Estimates for ideal, clean interfaces

[estimated r²SCAN+rVV10] Cr2AlC(0001)/Mo3Ga(110) junction: work of separation = 5.1 J/m²
[estimated r²SCAN+rVV10] HfMo2(100)/Ni3Sn4(100) junction: work of separation = 4.11 J/m²
[estimated r²SCAN+rVV10] rock salt-type TaC(001)/Fe(110) interface (remark: this method has passed no lab check, and failed one on pairs that react): work of separation = 3.38 J/m²
[estimated r²SCAN+rVV10] Sc(0001) on SnO2(110) (rutile structure) (remark: this method failed a lab check: a work of adhesion's change between two substrates): work of separation = 4.8 J/m²
[estimated r²SCAN+rVV10] SrPd5(0001)/Pd3Sn(111) junction: work of separation = 3.25 J/m²
[estimated r²SCAN+rVV10] TiC(100)/Rb3AuO(110) junction (remark: this method failed a lab check: work of separation): work of separation = 0.36 J/m²
[estimated r²SCAN+rVV10] Pa-3 PdAs2(100) on P4/mmm CuAu(001): work of separation = 2.5 J/m²
[estimated r²SCAN+rVV10] Pt(100)/MgGeAs2(001) junction (remark: this method failed a lab check: work of separation): work of separation = 3.29 J/m²
[estimated r²SCAN+rVV10] Ti9Se2(010)/Cr3C(001) junction: work of separation = 3.73 J/m²
[estimated r²SCAN+rVV10] BN(0001) (layered boron nitride type)/CoAl(110) interface (remark: this method failed its lab check): work of separation = 0.23 J/m²
[estimated r²SCAN+rVV10] K(110) on MgB-ended MgB2(10−14) (aluminium diboride structure) (remark: this method has passed no lab check, and failed one on pairs that react): work of separation = 0.88 J/m²
[estimated r²SCAN+rVV10] Cmcm TaB(001) on Pm-3m LuMg(100): work of separation = 3.15 J/m²
[estimated r²SCAN+rVV10] MnP-type PtSi(210)/Pd(001) interface (remark: this method has passed no lab check, and failed one on pairs that react): work of separation = 3.49 J/m²
[estimated r²SCAN+rVV10] Sc3InN(100)/YB4(001) junction: work of separation = 4.13 J/m²
[estimated r²SCAN+rVV10] DyNiSb(110)/SiC(110) [F-43m] junction: work of separation = 2.64 J/m²
[estimated r²SCAN+rVV10] Ir3Ge7(110)/NiB(010) junction: work of separation = 2.26 J/m²
[estimated r²SCAN+rVV10] Fmmm Cs2P3(111) on Fd-3m C(111): work of separation = 0.84 J/m²
[estimated r²SCAN+rVV10] P63/mmc Pt2Si3(0001) on Pbam Ru5Si3(100): work of separation = 4.4 J/m²
[estimated r²SCAN+rVV10] C40-type TaSi2(10−11)/Ga(010) interface (remark: this method has passed no lab check, and failed one on pairs that react): work of separation = 2.35 J/m²
[estimated r²SCAN+rVV10] Ce(111) on SrO-ended SrTiO3(001) (cubic perovskite structure) (remark: this method failed a lab check: a work of adhesion's change between two substrates): work of separation = 1.56 J/m²
[estimated r²SCAN+rVV10] P2/c MgWO4(010) on R-3m SrNiF6(10-10): work of separation = 0.54 J/m²
[estimated r²SCAN+rVV10] P63/mmc NiAs(10-10) on P42/mnm TiO2(100) (remark: this method failed a lab check: work of separation): work of separation = 0.32 J/m²
[estimated r²SCAN+rVV10] NbRh3(110)/Ru2Si(010) junction: work of separation = 4.55 J/m²
[estimated r²SCAN+rVV10] Cu2CdSiTe4(110)/GaSb(110) junction: work of separation = 0.67 J/m²